1. monoclinic magnesium lanthanum niobium oxide (Mg2LaNbO6) in Pc, no. 7: ML-r²SCAN largest piezoelectric shear constant d 9.2 pC/N
2. orthorhombic lanthanum silver aluminum sulfide (La2AgAlS5) in Cmc21, no. 36: ML-r²SCAN largest piezoelectric shear constant d 16.0 pC/N
3. tetragonal niobium iridium gallium antimonide (Nb2Ir2GaSb) in I-42d, no. 122: ML-r2SCAN+rVV10 and r2SCAN largest piezoelectric shear constant d 6.2 pC/N
4. Zr2Se3S3 in Pm: ML-r2SCAN+rVV10 and r2SCAN largest piezoelectric shear constant d 2.80 pC/N
5. MgSnN2 in Pna21: ML-r²SCAN largest piezoelectric shear constant d 10.5 pC/N
6. MgZn8Cd3Hg8Se20 in P1: ML-r2SCAN+rVV10 and r2SCAN largest piezoelectric shear constant d 10.3 pC/N
7. tetragonal calcium magnesium zinc selenide (CaMg3Zn12Se16) in I-4m2, no. 119: ML-r2SCAN+rVV10 and r2SCAN largest piezoelectric shear constant d 2.89 pC/N
8. MgAl4P4Se in I-4: ML-r²SCAN largest piezoelectric shear constant d 1.47 pC/N
9. tetragonal barium zirconium manganese oxide (BaZrMnO4) in I4mm, no. 107: ML-r2SCAN+U and HSE06 largest piezoelectric shear constant d 20.6 pC/N
10. orthorhombic rubidium ozonide in Imm2, no. 44: ML-r2SCAN and HSE06 largest piezoelectric shear constant d 23.1 pC/N
11. Cu2MnSnS4 in Pmn21: ML-r2SCAN and PBEsol+U largest piezoelectric shear constant d 6.8 pC/N
12. orthorhombic Ba2SbInS5 in Cmc21, no. 36: ML-r2SCAN+rVV10 and r2SCAN largest piezoelectric shear constant d 20.2 pC/N
13. Se3H3LiMnO6 in P213: ML-r2SCAN+U+rVV10 and HSE06 largest piezoelectric shear constant d 6.7 pC/N
14. orthorhombic RbTmSiS4 in P212121, no. 19: ML-r2SCAN+rVV10 and r2SCAN largest piezoelectric shear constant d 2.52 pC/N
15. benitoite (BaTiSi3O9): ML-r²SCAN largest piezoelectric shear constant d 0.96 pC/N
16. LiCuMn3Te4 in Pna21: ML-r2SCAN+rVV10 and r2SCAN largest piezoelectric shear constant d 4.7 pC/N
17. tetragonal Al4GeSiTe2 in I-4, no. 82: ML-r2SCAN+rVV10 and r2SCAN largest piezoelectric shear constant d 4.1 pC/N
18. orthorhombic Ba2Ca6Sn4P11Au3 in Pmm2, no. 25: ML-r²SCAN largest piezoelectric shear constant d 9.2 pC/N
19. triclinic Ga16CuAgSe7S11 in P1, no. 1: ML-r2SCAN+rVV10 and r2SCAN largest piezoelectric shear constant d 4.1 pC/N
20. orthorhombic Rb2LiPO4 in Cmc21, no. 36: ML-r²SCAN largest piezoelectric shear constant d 3.05 pC/N
21. CaFe3O4 in Ama2: ML-PBEsol+U largest piezoelectric shear constant d 18.1 pC/N
22. monoclinic Zr2Se3P3 in Pm, no. 6: ML-r2SCAN+rVV10 and r2SCAN largest piezoelectric shear constant d 3.9 pC/N
23. In3CuSiS7 in P63: ML-r2SCAN and HSE06 largest piezoelectric shear constant d 20.2 pC/N